Rough figures, taken from calculations and perturbed at random

approximate HSE06 predicts that the Hf vacancy (VHf) in baddeleyite-type hafnium(IV) oxide (remark: v_Hf(+1) can rearrange into a lower defect; the host may rearrange around v_Hf(+1); a lower state of v_Hf(+1) may be missing; the host may rearrange around v_Hf(0)) has an ε(0/+) − E_v of 1.37 eV.
approximate HSE06 predicts that a F self-interstitial neighboring the Ca vacancy (F_i–V_Ca) in CaF2 (calcium difluoride) (#225) has an ε(-/0) − E_v of 1.27 eV.